Estimates, from a fitted model

# ML-estimated average atomic volume [Å^3]; ML-estimated total thermal conductivity [W/(m K)]
CsS4ScSi: 25.9 1.15
H8C14S2NCl: 11.63 2.76
BaCu2Ge2S7: 22.3 0.69
Mn2S6Zr: 19.87 4.83
GaNiTe: 19.44 17.3
GeO8Sn6: 18.31 2.10
Br3C5S12SbSe2: 23.9 1.18
CoErGa5: 17.02 36.6
LuMgO3: 11.31 5.5
Ga2In4Nd: 23.9 20.9
FLu3O10Si3: 12.28 3.84
Li2PdSn: 15.68 57
P3Rb5Si: 32.6 0.84
Ag4CoAu0.85Al0.15O5: 13.24 1.21
CeP2: 21.4 2.96
RbMgAuO2: 18.09 1.74